Machine-learning estimates, not calculations

With ML-predicted DFT-HSE06, we obtain for the B_Al-Nb_Al complex in sapphire (alumina) a complex binding energy (neutral pair from neutral constituents, positive means attraction) of 0.62 eV.

With surrogate DFT-HSE06, we obtain for the P_C-Pt_C complex in 4H-silicon carbide a complex binding energy ((P_C–Pt_C)²⁺ from P_C¹⁺ + Pt_C¹⁺, positive means attraction) of -0.27 eV.

With surrogate DFT-HSE06, we obtain for the Ca_Hf-Be_i complex in o-hafnium oxide (Pca21) a complex binding energy ((Ca_Hf–Be_i)²⁺ from Ca_Hf⁰ + Be_i²⁺, positive means attraction) of 0.42 eV.

With ML-predicted DFT-HSE06, we obtain for the Ga_N-S_N complex in h-boron nitride a complex binding energy ((Ga_N–S_N)²⁺ from Ga_N¹⁺ + S_N¹⁺, positive means attraction) of -0.4 eV.

With ML-predicted DFT-HSE06, we obtain for the Be_Hf-Ti_Zr complex in ordered Hf0.5Zr0.5O2 (Pc) (ordered mixed crystal) a complex binding energy ((Be_Hf–Ti_Zr)³⁻ from Be_Hf²⁻ + Ti_Zr¹⁻, positive means attraction) of -0.11 eV.

With ML-DFT-HSE06, we obtain for the I_Te-V_Te complex in cadmium telluride a complex binding energy ((I_Te–V_Te)¹⁺ from I_Te¹⁺ + V_Te⁰, positive means attraction) of 0.25 eV.

Calculations on Li on Ga's site next to Zr on Ga's site in wurtzite GaN (P63mc) with surrogate DFT-HSE06 (remark: shallow levels aren't counted) yield a (1+/0) defect level above the top of the valence band of 0.13 eV.

With ML-predicted DFT-HSE06, we obtain for the Ti_Zr-W_Zr complex in monoclinic zirconia (P21/c) (remark: shallow levels aren't counted) a (2+/1+) defect level below the bottom of the conduction band of 2.17 eV.

With ML-estimated DFT-HSE06, we obtain for the Zr_Ga-Cl_i complex in β-gallium oxide a complex binding energy ((Zr_Ga–Cl_i)¹⁺ from Zr_Ga¹⁺ + Cl_i⁰, positive means attraction) of 0.29 eV.

With ML-DFT-HSE06, we obtain for the Li_Ti-K_i complex in anatase titanium dioxide a complex binding energy ((Li_Ti–K_i)⁰ from Li_Ti¹⁻ + K_i¹⁺, positive means attraction) of 0.66 eV.

With estimated DFT-HSE06, we obtain for the Sr_W-H_i complex in 2H-tungsten disulfide a complex binding energy ((Sr_W–H_i)¹⁻ from Sr_W²⁻ + H_i¹⁺, positive means attraction) of 1.64 eV.

Calculations on Y migration by the interstitial mechanism in InGaZnO4 (P2/m) (ordered crystalline, charge +3) with surrogate DFT-r2SCAN yield a migration barrier of 1.52 eV.

With ML-predicted DFT-HSE06, we obtain for S migration by the vacancy mechanism in YF3 (Pnma) (orthorhombic, on F's site, paired with a vacancy of F, charge 0) a migration barrier of 1.03 eV.

With ML-predicted DFT-HSE06, we obtain for the La_O-Sc_La complex in hexagonal lanthanum oxide (P-3m1) (remark: shallow levels aren't counted) a (1+/0) defect level above the top of the valence band of 3.67 eV.

Calculations on the N–vacancy pair moving on the P sublattice in gallium phosphide (+1 charge state) with estimated DFT-r2SCAN yield a migration barrier of 2.73 eV.

With surrogate DFT-r2SCAN, we obtain for interstitial Si diffusion in fluorite-type calcium fluoride (Fm-3m) (neutral) a migration barrier of 0.87 eV.

With estimated DFT-HSE06, we obtain for Sn on Ga's site next to interstitial F in zinc-blende GaAs (F-43m) a complex binding energy (Fermi energy at mid-gap, positive means attraction) of 0.4 eV.

Calculations on the Lu_Al-Ti_Al complex in aluminum nitride with ML-estimated DFT-HSE06 (remark: shallow levels aren't counted) yield a (1+/0) defect level below the bottom of the conduction band of 2.1 eV.

Calculations on the Cu_Ge-Pd_Si complex in zinc-blende Si0.5Ge0.5 (F-43m) (ordered mixed crystal) with ML-predicted DFT-HSE06 (remark: shallow levels aren't counted) yield a (1-/2-) defect level above the top of the valence band of 0.76 eV.

Calculations on the Nb_Si-Li_i complex in α-quartz silica (P3221) with ML-estimated DFT-HSE06 (remark: shallow levels aren't counted) yield a (2+/1+) defect level above the top of the valence band of 3.38 eV.

With ML-DFT-HSE06, we obtain for the In_Ge-Sn_Ge complex in quartz-type germanium dioxide a complex binding energy (Fermi energy at mid-gap, positive means attraction) of -0.1 eV.

Calculations on Re migration by the interstitial mechanism in MoS2 (P63/mmc) (bulk 2H, charge +1) with ML-estimated DFT-r2SCAN yield a migration barrier of 1.3 eV.

With ML-predicted DFT-HSE06, we obtain for Pd on C's site next to interstitial C in C (Fd-3m) a complex binding energy ((Pd_C–C_i)¹⁺ from Pd_C¹⁺ + C_i⁰, positive means attraction) of 4.23 eV.

With ML-predicted DFT-HSE06, we obtain for a vacancy of Si next to interstitial Cr in diamond cubic Si (Fd-3m) a complex binding energy ((V_Si–Cr_i)¹⁺ from V_Si⁰ + Cr_i¹⁺, positive means attraction) of 2 eV.